* TiCrB4(0001) (space group P6/mmm, hexagonal): ML-r²SCAN surface formation energy 3.05 J/m^2
* NaCdSb(100) (space group Pbca, orthorhombic): ML-r²SCAN surface formation energy 0.34 J/m^2
* Sr4Ca6(O2)(PO4)6(10-12) (space group P3, trigonal): ML-r²SCAN surface formation energy 0.85 J/m^2
* H15C14N3O5(010) (space group Fdd2, orthorhombic): ML-r2SCAN+rVV10 surface formation energy 0.13 J/m^2
* Cu2ZnTiS4(100) (space group I-4, tetragonal): ML-r²SCAN surface formation energy 0.68 J/m^2
* Ru2Fe2Ga(110) (space group P4/mbm, tetragonal): ML-r²SCAN surface formation energy 2.17 J/m^2
* HgPbBr3(01-12) (space group R3c, rhombohedral): ML-r2SCAN+rVV10 surface formation energy 0.19 J/m^2
* Sr14Y21Hg2Te43(010) (space group Aea2, orthorhombic): ML-r2SCAN+rVV10 surface formation energy 0.63 J/m^2
* Ta5N(100) (space group C2/m, monoclinic): ML-r²SCAN surface formation energy 2.74 J/m^2
* Mo2P4O15(100) (space group P21/c, monoclinic): ML-r²SCAN surface formation energy 0.67 J/m^2
* OsNi2Al2(112) (space group P4/nmm, tetragonal): ML-r²SCAN surface formation energy 2.19 J/m^2
* Cs6SrBr8 (space group R-3), (0001) surface: ML-r2SCAN+rVV10 surface formation energy 0.19 J/m^2
* GdBi31O16Se32(10-2) (space group P21/m, monoclinic): ML-r2SCAN+rVV10 surface formation energy 0.47 J/m^2
* ZnGaPS (space group Pmn21), (010) surface: ML-r²SCAN surface formation energy 0.52 J/m^2
* Pb3WO6(01-12) (space group R-3, rhombohedral): ML-r²SCAN surface formation energy 0.22 J/m^2
* Sr2Li8Ca2As3PH4 (space group P21), (101) surface: ML-r2SCAN+rVV10 surface formation energy 0.76 J/m^2
* La5InBi4(301) (space group I4/m, tetragonal): ML-r2SCAN+rVV10 surface formation energy 0.77 J/m^2
* CaAg2In(110) (space group Fm-3m, cubic): ML-r²SCAN surface formation energy 0.72 J/m^2
* Y2Be6Zn2Ga3Au(110) (space group Pmn21, orthorhombic): ML-r²SCAN surface formation energy 1.50 J/m^2
* K3Y3SnS8 (space group R-3m), (11-23) surface: ML-r2SCAN+rVV10 surface formation energy 0.53 J/m^2
* TaRh3(10-12) (space group P6/mmm, hexagonal): ML-r²SCAN surface formation energy 2.78 J/m^2
* sodium aluminum molybdate (NaAlMo2O8) (space group C2/c, monoclinic), (510)-oriented surface: ML-r²SCAN surface formation energy 0.42 J/m^2
* TiAsTe (space group Immm), (011) surface: ML-r²SCAN surface formation energy 0.42 J/m^2
* PrPdCd(10-10) (space group P-62m, hexagonal): ML-r²SCAN surface formation energy 1.09 J/m^2
* Cs2CdSnTe4(100) (space group C2/c, monoclinic): ML-r2SCAN+rVV10 surface formation energy 0.24 J/m^2
* Sb4Co4Ni(10-13) (space group P-3m1, trigonal): ML-r²SCAN surface formation energy 1.01 J/m^2
* CaMg4Si2 (space group P42/mnm), (001) surface: ML-r²SCAN surface formation energy 0.87 J/m^2
* lanthanum aluminum oxide (LaAlO3) (space group P-1, triclinic), (131)-oriented surface: ML-r²SCAN surface formation energy 1.04 J/m^2
* Ti5Sb3(110) (space group I4/mcm, tetragonal): ML-r²SCAN surface formation energy 1.17 J/m^2
* Fe2Ni8Ge (space group C2/m), (51-1) surface: ML-r²SCAN surface formation energy 1.99 J/m^2
* Rb3TiF6(102) (space group P-1, triclinic): ML-r²SCAN surface formation energy 0.28 J/m^2
* SrAgIn5(100) (space group P4/mmm, tetragonal): ML-GGA-PBEsol surface formation energy 0.60 J/m^2